Approximate values: calculated results with some random noise added.

This section concerns a pair made of a tin substitutional on indium and a vacancy on the phosphorus sublattice in indium(III) phosphide, whose binding energy (positive if they attract) (between neutral defects) in approximate HSE is about 1.07 eV.
With the approximate HSE functional, the binding energy (positive if they attract) (between neutral defects) for C on N's site next to interstitial H in β-Si3N4 (P63/m) works out to 4.73 eV.
The approximate HSE value of the binding energy (positive if they attract) (between neutral defects) for Na on Sr's site next to Sc on Ti's site in tetragonal SrTiO3 (I4/mcm) (remark: sensitive to the host's soft mode; the perfect host can distort, which the reference lacks; the host may rearrange around Na_Sr–Sc_Ti(0)) is about 0.8 eV.
Within approximate HSE, the binding energy (positive if they attract) (between neutral defects) for a pair made of an aluminum substitutional on boron and a beryllium substitutional on boron in h-boron nitride comes to 0.47 eV.
The approximate HSE data give the binding energy (positive if they attract) (between neutral defects) for Ti on Hf's site next to interstitial F in monoclinic HfO2 (P21/c) (remark: the host may rearrange around Ti_Hf–F_i(0); Ti_Hf–F_i can rearrange into a lower defect; the host may rearrange around F_i(0); F_i can rearrange into a lower defect) as 0.7 eV.
Approximate HSE binding energy (positive if they attract) (between neutral defects) for a pair made of a beryllium substitutional on gallium and an interstitial hydrogen atom in gallium antimonide: about 1.41 eV.
In the approximate HSE description of a pair made of a nitrogen substitutional on oxygen and a zinc substitutional on indium in bixbyite indium(III) oxide, the binding energy (positive if they attract) (between neutral defects) is about 1.51 eV.
Approximate HSE puts the binding energy (positive if they attract) (between neutral defects) for a pair made of a substitutional indium impurity and an interstitial hydrogen atom in silicon at 1.59 eV.
In this work, the binding energy (positive if they attract) (between neutral defects) for Na on Cd's site next to a vacancy of Cd in zinc-blende CdTe (F-43m) at the approximate HSE level is 0.44 eV.
Applied to a pair made of a substitutional phosphorus impurity and a substitutional sulfur impurity in germanium, approximate HSE gives the binding energy (positive if they attract) (between neutral defects) as about 0.6 eV.
